Formula & Functional & Interface energy [J/m²] \\
\hline
Ti$_{3}$Au/Ge(001) interface & ML-DFT (r2SCAN) & 0.1 \\
Re/BP(110) interface & ML-DFT (r2SCAN) & 1.9 \\
RhIn on diamond(001) & ML-DFT (r2SCAN) & 4.4 \\
Y$_{5}$Ge$_{3}$/ZnSe(001) interface & ML-DFT (r2SCAN) & -1.3 \\